Machine-learning estimates, not calculations

TiAl(101) coating on HfSi2(101); ML-estimated r²SCAN+rVV10 (remark: this method has passed no lab check, and failed one on pairs that react); work of separation: 3.08 J m-2
TaO2(110) covered by TaRu(110); ML-estimated r²SCAN+rVV10; work of separation: 2.81 J m-2
HfSi(001) covered by Ti3Ge(110); ML-estimated r²SCAN+rVV10; work of separation: 2.98 J m-2
CaMg2Sb2(0001) covered by Ru5Si3(110); ML-estimated r²SCAN+rVV10 (remark: this method failed a lab check: work of separation); work of separation: 2.37 J m-2
Nb3Au(110) covered by TiIr3(110); ML-estimated r²SCAN+rVV10; work of separation: 6.51 J m-2
Ti3AlN(110) covered by YH2(110); ML-estimated r²SCAN+rVV10; work of separation: 2.36 J m-2
Na(110) coating on ZrC(110); ML-estimated r²SCAN+rVV10 (remark: this method has passed no lab check, and failed one on pairs that react); work of separation: 1.42 J m-2
Ba2Nb5O9(001) covered by Hf3Te2(001); ML-estimated r²SCAN+rVV10; work of separation: 0.79 J m-2
CdP2(010) covered by B6O(01-12); ML-estimated r²SCAN+rVV10; work of separation: 1.65 J m-2
BaAg5(10-10) covered by ZrSi2(001); ML-estimated r²SCAN+rVV10; work of separation: 1.8 J m-2
TaMoN(001) covered by NbAs(001); ML-estimated r²SCAN+rVV10; work of separation: 3.01 J m-2
RbPrSe2(0001) covered by KInTe2(100); ML-estimated r²SCAN+rVV10; work of separation: 0.33 J m-2